Machine-learning estimates, not calculations

{"compound": "bixbyite In2O3", "system": "single Na atom replacing In next to a single Be interstitial", "method": "ML-estimated HSE06", "binding energy at E_F = the conduction band's bottom [eV]": 2.52}
{"compound": "wurtzite BeO", "space_group": "P63mc", "system": "Li_Be-Lu_Be pair", "method": "ML-predicted HSE06", "defect-pair binding energy for Li_Be(-1) + Lu_Be(-1) → Li_Be–Lu_Be(-2) [eV]": -0.06}
{"compound": "diamond cubic Si", "space_group": "Fd-3m", "system": "C_i-Li_i pair", "method": "estimated HSE06", "defect-pair binding energy for C_i(-1) + Li_i(+1) → C_i–Li_i(0) [eV]": 1.21}
{"compound": "monoclinic ZrO2", "space_group": "P21/c", "system": "Sr_Zr-Ta_Zr pair", "method": "ML-HSE06", "binding energy associated with Sr_Zr(0) + Ta_Zr(+1) + h⁺ → Sr_Zr–Ta_Zr(+2) [eV]": 0.38}
{"compound": "rutile TiO2", "space_group": "P42/mnm", "system": "Fe_Ti substitutional defect immediately neighbouring an interstitial K atom", "method": "ML-predicted HSE06", "binding energy (positive if they attract) (Fermi level at mid-gap) [eV]": 0.2}
{"compound": "α-quartz SiO2", "system": "interstitial H next to an extra, interstitial Li atom", "method": "ML-predicted HSE06", "binding energy (positive if they attract) (H_i(+1) + Li_i(+1) → H_i–Li_i(+2)) [eV]": -1.15}
{"compound": "zinc-blende ZnSe", "space_group": "F-43m", "system": "Li_Zn-Sc_Zn pair", "method": "surrogate HSE06", "reaction energy gain for Li_Zn(-1) + Sc_Zn(+1) → Li_Zn–Sc_Zn(0) [eV]": 0.42}
{"compound": "4H-SiC", "system": "Sb in place of one C atom beside As on the Si site", "method": "ML-estimated HSE06", "complex binding energy with E_F at the conduction band's bottom [eV]": 0.23}
{"compound": "monoclinic HfO2", "system": "V_Hf vacancy beside yttrium on the hafnium site", "method": "ML-HSE06", "binding energy (positive if they attract) (Y_Hf(-1) + v_Hf(0) → Y_Hf–v_Hf(-1)) [eV]": 0.32}
{"compound": "bulk 2H-MoS2", "system": "arsenic replacing a molybdenum atom next to a beryllium atom occupying a molybdenum site", "method": "ML-predicted HSE06", "binding energy (positive if they attract) (Fermi level at mid-gap) [eV]": 0.21}
{"compound": "ZnTe", "space_group": "F-43m", "system": "nearest-neighbour configuration of one Mn atom in an interstitial position and the H interstitial", "method": "ML-HSE06", "neutral binding energy [eV]": 2.51}
{"compound": "zinc-blende GaAs", "system": "silver on the gallium site next to a carbon atom at an interstitial site", "method": "estimated HSE06", "charge-conserving binding energy for Ag_Ga(-1) + C_i(+1) → Ag_Ga–C_i(0) [eV]": 1.26}
{"compound": "wurtzite AlN", "space_group": "P63mc", "system": "complex of Sn in place of one Al atom and an extra, interstitial O atom", "method": "ML-predicted HSE06", "complex binding energy with E_F at mid-gap [eV]": 0.79}
{"compound": "α-Al2O3", "system": "one K atom in an interstitial position immediately neighbouring one H atom in an interstitial position", "method": "surrogate HSE06", "reaction energy gain for H_i(+1) + K_i(+1) → H_i–K_i(+2) [eV]": -0.1}
{"compound": "zinc-blende AlAs", "space_group": "F-43m", "system": "Cl on As's site next to Ta on Al's site", "method": "ML-estimated HSE06", "binding energy (positive if they attract) (Cl_As(+2) + Ta_Al(+1) → Cl_As–Ta_Al(+3)) [eV]": -0.46}
{"compound": "wurtzite GaN", "space_group": "P63mc", "system": "first-neighbour pair formed by a single Na atom replacing Ga and a single As atom replacing N", "method": "ML-HSE06", "binding energy evaluated at mid-gap [eV]": 0.38}
{"compound": "germanium", "system": "Cu atom at an interstitial site paired with an extra, interstitial Ni atom", "method": "surrogate HSE06", "binding energy (attraction positive) for Cu_i(+1) + Ni_i(0) → Cu_i–Ni_i(+1) [eV]": 0.11}
{"compound": "diamond", "system": "complex of O in place of one C atom and a Na interstitial", "method": "surrogate HSE06", "binding energy (positive if they attract) (O_C(-2) + Na_i(+1) → O_C–Na_i(-1)) [eV]": 5.1}
{"compound": "beta-Ga2O3", "system": "interstitial H next to interstitial N", "method": "surrogate HSE06", "binding energy (Fermi level at mid-gap) [eV]": 0.45}
{"compound": "hexagonal La2O3", "space_group": "P-3m1", "system": "Hf on the La sublattice as a nearest neighbour of one B atom in place of a host La atom", "method": "estimated HSE06", "fixed-charge binding energy for B_La(-2) + Hf_La(-1) → B_La–Hf_La(-3) [eV]": 0.64}
{"compound": "zinc-blende GaP", "space_group": "F-43m", "system": "Hf on Ga's site next to S on P's site", "method": "ML-estimated HSE06", "binding energy (positive if they attract) (Fermi level at mid-gap) [eV]": -0.41}
{"compound": "2H-WSe2", "system": "Nb atom occupying a W site paired with a Ti atom occupying a W site", "method": "estimated HSE06", "binding energy with pair and constituents neutral [eV]": 0.06}
{"compound": "cassiterite (SnO2)", "system": "B_Sn-F_i complex", "method": "estimated HSE06", "binding energy of the complex formed via B_Sn(-1) + F_i(-1) → B_Sn–F_i(-2) [eV]": -0.06}
{"compound": "HfZrO4", "space_group": "Pc", "system": "Be_Hf-Ta_Hf complex, an ordered alloy", "method": "estimated HSE06", "energy gain upon Be_Hf(-2) + Ta_Hf(-1) → Be_Hf–Ta_Hf(-3) [eV]": -0.05}
{"compound": "zinc-blende BAs", "system": "Be at a B site paired with Na substituting for B", "method": "estimated HSE06", "stabilization energy of the pair in Be_B(-1) + Na_B(0) + h⁺ → Be_B–Na_B(0) [eV]": 0.64}
{"compound": "fluorite CeO2", "system": "nearest-neighbour pair of the P-on-O substitution and K on the Ce sublattice", "method": "ML-estimated HSE06", "binding energy, neutral complex from neutral partners [eV]": 5}
{"compound": "litharge-type SnO", "system": "vacant O site beside C at a Sn site", "method": "ML-predicted HSE06", "charge-neutral pair binding energy [eV]": 0.57}
{"compound": "alpha-quartz GeO2", "space_group": "P3121", "system": "substitutional Cd on the Ge site directly beside a single N interstitial", "method": "ML-HSE06", "binding energy (positive if they attract) (Cd_Ge(0) + N_i(+1) → Cd_Ge–N_i(+1)) [eV]": 2.46}
{"compound": "zincite (ZnO)", "system": "interstitial N atom and one P atom in place of a host Zn atom side by side", "method": "ML-estimated HSE06", "stabilization energy of the pair in P_Zn(+1) + N_i(-1) → P_Zn–N_i(0) [eV]": 1.83}
{"compound": "In0.5Ga0.5As, with In and Ga in alternate (001) planes (the real alloy is mostly random)", "system": "Li_In-Fe_i pair", "method": "ML-HSE06", "binding energy (positive if they attract) (Fermi level at mid-gap) [eV]": 1}
{"compound": "zircon-type HfSiO4", "system": "N on the O sublattice in the first coordination shell of a single Re atom replacing Hf", "method": "ML-predicted HSE06", "reaction energy gain for N_O(0) + Re_Hf(+2) → N_O–Re_Hf(+2) [eV]": 1.64}
{"compound": "β-Si3N4", "system": "single B atom replacing Si and Sn on the Si sublattice on neighbouring sites", "method": "ML-estimated HSE06", "binding energy (positive if they attract) (B_Si(-1) + Sn_Si(-2) → B_Si–Sn_Si(-3)) [eV]": -0.59}